Estimated by a model fitted to DFT

According to ML-estimated HSE06, a complex of one H atom in an interstitial position and an extra Mn atom between lattice sites at nearest-neighbour separation in polar orthorhombic HfO2 (remark: shallow levels aren't counted) has a E(-2/-3) − E_VBM of 5.67 eV. At the surrogate DFT (r2SCAN) level, migration of the vanadium interstitial in 4H-SiC (space group P63mc) (net charge 0) shows a migration barrier of 2.93 eV. According to ML-estimated HSE06, Cl replacing a N atom paired with interstitial N in wurtzite AlN (remark: shallow levels aren't counted) has a ε(-1/-2) measured down from the conduction band edge of 0.08 eV. According to estimated HSE06, a nearest-neighbor pair of a Mn_i interstitial and an extra, interstitial copper atom in α-Al2O3 (space group R-3c) (remark: shallow levels aren't counted) has a -1/-2 thermodynamic level below the CBM of 0.39 eV. At the ML-HSE06 level, a nearest-neighbor pair of Te replacing an O atom and a Sn_Si substitution in α-quartz SiO2 (space group P3221) shows a neutral-state association energy of 0.67 eV.